Estimated by a model fitted to DFT

Calculations on the Ba_Si-V_Si pair in charge state -2 in 4H-SiC with ML-predicted r2SCAN yield a rate-limiting migration barrier of 3.7 eV.
With ML-predicted HSE06, we obtain for the -1 state of vacancy-mediated N_O (V_O partner) in tetragonal ZrO2 a hopping barrier for long-range diffusion of 2.61 eV.